At the ML-HSE06+D3 level, As4BeIn2Si in I-42m shows a heat of formation of -0.22 eV atom⁻¹.

At the ML-DFT-r2SCAN level, Nb5C4H in C2/m shows a heat of formation of -0.59 eV atom⁻¹.

At the ML-DFT-r2SCAN level, Ce2Ga12Pd in P4/nbm shows a heat of formation of -0.48 eV atom⁻¹.

At the ML-r2SCAN+U+rVV10 level, NiO6Zr3 in R-3 shows a heat of formation of -3.17 eV atom⁻¹.